// Er2Yb2Lu2Ge6O21: ML-estimated thermal conductivity is 3.02 W/(m K)